Surrogate-model predictions

monoclinic HfO2, Mn occupying one Hf site and the La_Hf substitutional defect on neighbouring sites by ML-estimated HSE06 => fixed-charge binding energy (q = +2) 0.56 eV